Estimates, from a fitted model

For each compound: ML-estimated energy gap [eV]; ML-estimated room-temperature thermal conductivity [W m⁻¹ K⁻¹]; ML-estimated enthalpy of formation from the elements [eV/atom]; ML-estimated highest Raman-active frequency [cm⁻¹]; ML-estimated volume per atom [Å³]
CaCr<sub>2</sub>Ag<sub>4</sub>S<sub>6</sub> | 1.02 0.378 -0.77 380 19.31
La<sub>6</sub>MoO<sub>12</sub> | 3.10 2.12 -3.45 730 15.83
Cs0.85Rb0.15TmZnSe3 | 2.51 0.92 -1.61 240 29.2
K9BN4 | 1.57 1.60 -0.26 1000 25.1
Ca<sub>3</sub>Mg<sub>2</sub>GeN<sub>4</sub> | 2.47 3.12 -0.94 700 14.78
Rb<sub>2</sub>SnBr<sub>5.9</sub>I<sub>0.1</sub> | 2.77 0.58 -1.44 220 34.3
Li0.018Rb0.012MnO2 | 1.09 11.7 -1.84 770 10.07
MgSb<sub>2</sub>MoS<sub>7</sub> | 1.63 1.12 -0.61 460 23.1
TmP2BiO8 | 4.38 2.06 -2.65 1100 12.94
Hg<sub>2</sub>CrO<sub>4</sub> | 2.28 1.87 -1.29 890 15.74
Na<sub>0.41</sub>K<sub>0.59</sub>Ag<sub>2</sub>PS<sub>4</sub> | 2.89 0.417 -0.58 540 22.2
Sn<sub>3</sub>SiO<sub>5</sub> | 2.60 3.21 -1.98 920 16.63
TbBe<sub>2</sub>Re<sub>2</sub>B<sub>5</sub>O<sub>15</sub> | 2.67 4.50 -2.54 1400 10.49
In<sub>0.12</sub>Al<sub>0.88</sub>P | 2.45 17.0 -0.73 460 21.1
Tl<sub>2</sub>Mo<sub>0.96</sub>Sn<sub>0.04</sub>S<sub>3</sub> | 1.62 0.74 -0.55 430 25.7
Sr<sub>4</sub>As<sub>2</sub>(Se<sub>2</sub>O<sub>7</sub>)<sub>3</sub> | 4.41 1.30 -1.79 890 15.13
Cs<sub>3</sub>GaTe<sub>3</sub> | 2.39 0.51 -1.08 200 45.3
YbTl<sub>2</sub>SeBr<sub>9</sub> | 2.20 0.422 -0.98 240 34.3
RbAlS2 | 4.57 1.66 -1.57 510 27.2
Cd<sub>0.5</sub>Mg<sub>0.5</sub>Se | 2.80 3.71 -1.08 290 27.0
NbBi<sub>0.8</sub>La<sub>0.2</sub>Te<sub>2</sub>O<sub>8</sub> | 3.14 1.07 -1.78 870 14.80
Tl<sub>0.3</sub>Cu<sub>1.7</sub>SnS<sub>3</sub> | 1.04 1.16 -0.45 360 21.0
Ir<sub>6</sub>In<sub>32</sub>S<sub>19.32</sub>O<sub>1.68</sub> | 1.28 1.44 -0.59 370 22.5
Y<sub>3</sub>ClO<sub>8</sub> | 5.61 2.76 -2.66 970 12.58